Output of a DFT surrogate for possibly hypothetical materials (not calculations):

calcium metaborate (CaB₂O₄) (Pna2₁, orthorhombic) | ML-DFT (r2SCAN) | electronic dielectric permittivity ε_el (r2SCAN meta-GGA): 2.9
Sm₃WO₆(BO₃) (P6₃, hexagonal) | ML-hybrid DFT (HSE06) | electronic dielectric constant: 3.9
AlOF (P41212) | ML-r2SCAN and r2SCAN+rVV10 | electronic dielectric constant: 2.4
USc₂O₆ (C2/m, monoclinic) | ML-DFT (r2SCAN) | electronic dielectric permittivity ε_el (r2SCAN meta-GGA): 5.2
TaI₂ (C2/m, monoclinic) | ML-hybrid DFT (HSE06) | electronic dielectric constant: 7.0
BaMo₂O₅ (Pmmn, orthorhombic) | ML-r2SCAN+U and HSE06 | electronic dielectric constant: 5.8
LiPtRhO₄ (P4₁22, tetragonal) | ML-r2SCAN+U and HSE06 | electronic dielectric constant: 5.4
ThCrCd2GeSeS5 (P3) | ML-DFT (r2SCAN) | electronic dielectric permittivity ε_el (r2SCAN meta-GGA): 9
Tl₃PmS₃ (P1̄, triclinic) | ML-DFT (r2SCAN) | electronic dielectric permittivity ε_el (r2SCAN meta-GGA): 7.6
C₆H₁₀CdN₄O₈S₂ (P2₁/c, monoclinic) | ML-hybrid DFT (HSE06) | electronic dielectric constant: 2.6
Zn₂TeI₂ (R3̄m, rhombohedral) | ML-DFT (r2SCAN) | electronic dielectric permittivity ε_el (r2SCAN meta-GGA): 6.2
BaGeIrO6 (Imma) | ML-DFT (r2SCAN) | electronic dielectric constant: 8
LiSmSe₂ (R3̄m, rhombohedral) | ML-hybrid DFT (HSE06) | electronic dielectric constant: 6.1
Sr₂ZnO₂Se (R3m, rhombohedral) | ML-hybrid DFT (HSE06) | electronic dielectric constant: 4.1
KZnBr₃ (Pnma, orthorhombic) | ML-hybrid DFT (HSE06) | electronic dielectric constant: 3.2
K₄ZrS₄ (P1̄, triclinic) | ML-hybrid DFT (HSE06) | electronic dielectric constant: 3.2